Machine-learning estimates, not calculations

monoclinic HfO2 (P21/c), nearest-neighbor pair of interstitial F and C on the Hf site
functional: surrogate HSE06
fixed-charge binding energy (q = 0): 1.22 eV

Si, Ga_Si–V_Si pair carrying total charge -2, diamond-cubic
functional: ML-predicted r2SCAN
migration barrier: 1.18 eV

4H-SiC (P63mc), complex of aluminum on the carbon site and a Sc_Si substitution
functional: ML-estimated HSE06
binding energy for E_F pinned at the valence band's top: 1.9 eV